| compound | symmetry | system | method | result |
|---|---|---|---|---|
| Ga2PdRhSr | P4/nmm, #129 | - | ML-r2SCAN | calculated density 7.5 g/cc |
| Na2TlI3 | P-3m1, #164 | - | ML-r²SCAN+rVV10 | hole effective mass along c 1.1 m0 |
| Ca4B6O13 | I-43m, #217 | - | ML-r2SCAN | non-SOC r2SCAN band gap 5.3 eV |
| Fe13Y8Sr2 | Immm, #71 | - | ML-r2SCAN | calculated density 5.5 g/cc |
| Lu2YRbS5 | R-3m, #166 | - | ML-r²SCAN shifted to the HSE06 gap | Abbe value 16 |
| LiF(100)/Lu2O3(110) junction | - | - | ML-r²SCAN+rVV10 with HSE06 band edges | conduction band discontinuity ΔEc (positive if higher in LiF) 2.8 eV |
| Ni6BiZn5 | Immm | - | ML-r2SCAN | daylight transmittance of a 10 nm film 34 % |
| MgSiGeSe12 | P3_221, #154 | temp. 300 K | ML-r2SCAN | CV/V 1.4 MJ/(m³ K) |